Surrogate-model predictions.

[ML-r2SCAN meta-GGA] Na2MgSnS4 (No. 43): widest phonon gap = 32 cm-1
[ML-r2SCAN meta-GGA] ordered Cs0.875Rb0.125IO4 (No. 166): widest phonon gap = 260 cm-1
[ML-r2SCAN meta-GGA] Ba2Sc2Te5 (No. 36): widest phonon gap = 20 cm-1
[ML-r2SCAN meta-GGA] SrInIrO6 (P-31c): widest phonon gap = 76 cm-1